Machine-learning estimates for known or invented materials:

crystal; symmetry; system; theory; remark; result
Cs4Os2I3Cl9; P4mm; -; ML-HSEsol; -; predicted band gap 1.4 eV
Ce4Y2Ag3Se3; P63/mmc, #194; -; ML-r²SCAN; -; predicted band gap 0.0 eV
a-(Al2O3)0.93(Li2O)0.07; -; -; ML-r2SCAN with HSE06's shift; "a learned potential made the glass; this method failed a lab check"; predicted Tauc gap 5.5 eV
Ca9ZrPt3O17; P21/c; -; ML-r²SCAN; -; predicted band gap 2.5 eV
InHf2Ti4; P-1; Ti migration by the vacancy mechanism, path: the easiest; ML-r2SCAN+rVV10 on a learned potential's paths; -; migration barrier 0.8 eV
SmSnF7; P21/c, #14; at 300 K; ML-r²SCAN; -; isotopically pure lattice thermal conductivity 1.9 W/(m K)
CsGa3Te4; Aem2, #39; -; ML-r2SCAN+rVV10; without LO-TO splitting; highest zone-center phonon 250 cm⁻¹
Ho2CrSbO7; Imma, #74; -; ML-r2SCAN+U; -; hole mass 2.3 m_e
(112)-oriented Sr5Sb3F surface; I4/mcm, #140; from the bulk band edges; ML-r2SCAN+rVV10; -; ionization energy 2.4 eV
CdZnSe2; Cm; Al on Zn's site, in the growth that favours it most; ML-r2SCAN+rVV10 with HSE06 band edges; further charges may be stable; formation energy with Fermi level in mid gap -0.4 eV
Sn2SbSe6; C2/m, #12; -; ML-r2SCAN+rVV10; -; formation energy -0.3 eV per atom
ML MoS2/Sb(0001); -; -; ML-r2SCAN+rVV10 with HSE06 band edges; this method failed a lab check; electron barrier 0.2 eV